Machine-learning estimates, not calculations

Formula, Method, Remark, Work of separation [J/m²]
hexagonal AuSn (0001) deposited on cubic C (111), estimated r²SCAN+rVV10, this method failed a lab check: work of separation, 2.54
β′-TaRu (110) deposited on trigonal AlPO₄ (0001), estimated r²SCAN+rVV10, this method failed a lab check: work of separation, 2.03